Estimates only: a machine-learned model predicted what each named method would give, and no value below is a calculation or measurement. Some random noise has been added.

Applied to Be(0001)/Ti-ended aluminium diboride-type TiB2(0001) with F at an areal density of 14.2 nm^-2 between film and substrate (remark: this method has passed no lab check, and failed one on pairs that react), ML-estimated r2SCAN+rVV10 gives the relaxed separation energy per unit area as 0.7 J/m².
Our ML-estimated r2SCAN estimate of the interfacial work of separation for Ru(0001)/MgO(001) (rock salt structure) with 2.3 N atoms per square nanometre between film and substrate (remark: not checked against measurements) is 0.6 J/m².
For the relaxed separation work of the Cr(110)/C-ended WC(0001) (tungsten carbide structure) interface after the addition of B at an areal density of 13.0 nm^-2 (remark: this method has passed no lab check, and failed one on pairs that react), ML-estimated r2SCAN+rVV10 yields about 3.8 J/m².
Question: For SiO2(0001) (quartz structure) coated with W(110), with P impurities at 4.9e14 cm⁻² at the boundary (remark: this method failed a lab check: a work of adhesion's change between two substrates), what is the film-substrate work of separation (including relaxation, with the impurity remaining on the surface where it is more stable) in ML-estimated r2SCAN+rVV10? Answer: 0.31 J/m².
For an interface holding 7.3e14 atoms/cm² of F between W(110) and Sc2O3(110) (bixbyite structure) (remark: not checked against measurements), the ML-estimated r2SCAN relaxed separation work (lower of the values for leaving the impurity on the film or on the substrate) is 1.41 J/m².
Result for Ni(111) in contact with Si3N4(0001) (α-silicon nitride structure) across an interface containing F impurities at 1.3e15 cm⁻² (remark: this method failed its lab check), ML-estimated r2SCAN+rVV10 level, relaxed work of separation (impurity left on the energetically preferred surface): 1.6 J/m².
The entry for Cd(0001) on rhenium diboride-type ReB2(10-10) with H at an areal density of 5.6 nm^-2 where the two meet (remark: not checked against measurements) records the ML-estimated r2SCAN work of separation after relaxation as about 1.34 J/m².
Note on an overlayer of TiAl(101) on fluorite-type CaF2(111) with an amount of Ti equivalent to 1/3 ML at the buried interface (remark: not checked against measurements): relaxed work of separation (cost per unit area of detaching the film, with the impurity on the more favourable face) with ML-estimated r2SCAN is 1.2 J/m².
According to ML-estimated r2SCAN, the work of separation for an interface holding 5.8 atoms of Cl per square nanometre between Rh(111) and PtSi(011) (MnP structure) (remark: not checked against measurements) equals 0.55 J/m2.
ML-estimated r2SCAN+rVV10 puts the work of separation after relaxation for Al(001)/rock salt-type LiF(001) with 0.44 ML of Mg between film and substrate (remark: this method failed a lab check: a work of adhesion's change between two substrates) at 0.63 J/m².
Modelling fluorite-type CaF2(111) covered first with an amount of B equivalent to 0.54 ML and then with Ru(0001) (remark: this method failed a lab check: a work of adhesion's change between two substrates) with ML-estimated r2SCAN+rVV10, one finds that the film-substrate work of separation (including relaxation, with the impurity remaining on the surface where it is more stable) is 0.68 J/m².
We consider Pb(001) deposited over B impurities at 8.1e14 cm⁻² on MnP-type NiSi(011) (remark: not checked against measurements), for which the ML-estimated r2SCAN impurity-modified work of separation is about 0.6 J/m2.
